A fitted model's guesses:

SrHgO2 in P6322 was studied in ML-r2SCAN+rVV10, where its predicted band gap equals 2.80 eV.

The (100) surface of Sn3Ge5Pb8Se9S10 in Pm was studied in ML-r2SCAN+rVV10, where its ionization potential equals 5.14 eV.

Sr7Cu16MgO24 in P41212 was studied in ML-HSE06, where its electronic permittivity equals 4.48.

Within ML-r2SCAN0, Na4U2La9 in Pm is found to have an electronic permittivity of 10.2.

Within ML-r2SCAN+rVV10 with HSE06 band edges, a Co(111) (Fm-3m) contact on Ca4Bi2O(001) (I4/mmm) (remark: this method failed a lab check) is found to have an electron barrier of 0.34 eV.

Within ML-GGA-PBEsol, Ir6BeZnGa4 (106) in P4mm is found to have a surface energy of 1.93 J/m2.

Ti2AlCu in P4/mmm was studied in ML-r2SCAN, quasi-harmonic to first order, where its mean linear thermal expansion at 300 K by r2SCAN equals 10.1 10⁻⁶/K.

Within ML-r²SCAN, a-Ti0.62Y0.25Al0.13O1.81 (remark: a learned potential made the glass) is found to have a static dielectric constant of 23.6.

Within ML-r2SCAN+rVV10, CsSrNpTe3 in Cmcm is found to have an electron effective mass of 0.51 m_e.

monolayer ZrNCl on an AuIn2(111) electrode was studied in ML-r2SCAN+rVV10, where its unrelaxed work of separation equals 0.29 J/m².

Within ML-HSE06, a H vacancy defect (Vac_H) in SbH9C4N2O2 in P21212 (remark: further charges may be stable) is found to have a transition level above valence band (0/-1) of 3.28 eV.

Within ML-r²SCAN, ScNb3C3 in I4132 is found to have a predicted band gap of 0.00 eV.

Within ML-HSE06, ZnBeO2 in P-4m2 is found to have a predicted band gap of 4.38 eV.

AgTcH2Cl8 in P-1 was studied in ML-r2SCAN+rVV10, where its electron effective mass equals 3.1 m_e.

Within ML-r²SCAN, amorphous Si58La28Ti14 oxynitride with 36% N (remark: a learned potential made the glass) is found to have a formation energy of -2.48 eV/atom.

the TaNi2/In2AsP(001) interface was studied in ML-r²SCAN, where its interface energy equals 0.69 J/m².

Be2CoNi2PdRu2 in Pmn21 was studied in ML-GGA-PBEsol, where its bulk modulus equals 233 GPa.

Within ML-r²SCAN, the (102) face of sodium hexafluorotantalate (NaTaF6) in P42/mcm (from the bulk band edges) is found to have an ionization potential of 10.54 eV.

Within ML-r²SCAN, a-SiO2/a-HfO2 (oxide layer: 75% Te + 25% Y) (remark: a learned potential made the glass; this method failed a lab check; the HfO2 is largely crystalline) is found to have a threshold shift of -0.692 V.

Within ML-r2SCAN+rVV10 with HSE06 band edges, a NbN(100) (Fm-3m) contact on ZnF2(100) (P42/mnm) (remark: this method failed a lab check) is found to have an electron barrier of 0.64 eV.

GaSc3Te2 in R-3m was studied in ML-r²SCAN, where its predicted band gap equals 0.00 eV.

Ca2OSe in P4/nmm was studied in ML-r²SCAN, where its static dielectric constant equals 13.3.

Within ML-r2SCAN+U+rVV10 on a learned potential's paths, Mg interstitial migration in Mg3I4Br2 in R-3m (ion charge: 2, path: the easiest) is found to have a migration barrier of 0.84 eV.

Ti3OF5 in C2/m was studied in ML-PBEsol+U, where its static dielectric constant equals 10.8.

Within ML-r²SCAN, BaSr3Ga2Ta2O12 (111) in P4/nmm is found to have a surface energy of 1.42 J/m2.

Within ML-r²SCAN, Sm2HfS5 in Pnma (remark: without LO-TO splitting) is found to have a highest zone-center phonon of 359 cm-1.

A neutral N vacancy defect (Vac_N) in Ta6Co3N in R3 (nitrogen chemical potential at its upper limit) was studied in ML-r²SCAN, where its formation energy equals 3.63 eV.

the Ir host with O solute at T = 600 K was studied in ML-r²SCAN, where its free energy of segregation to grain boundaries equals -1.40 eV.

In0.875Ga0.125As/In0.25Al0.75As0.5625Sb0.4375 on InP(001) was studied in ML-HSE06 with spin–orbit coupling (remark: this method failed a lab check), where its hole barrier from the first layer into the second equals -0.02 eV.

the NaInS2(10-14) (R-3m)/Ba3TiS5(001) (I4/mcm) heterojunction was studied in ML-r2SCAN+rVV10 with HSE06 band edges, where its valence offset (film less substrate) equals -1.33 eV.

BaInN in C2/m was studied in ML-r²SCAN, where its formation energy equals -0.63 eV/atom.

Within ML-r²SCAN, the (110) surface of Na5Nd4Ge4O16F in I-4 (from the bulk band edges) (remark: 4f levels left out) is found to have an ionization potential of 6.17 eV.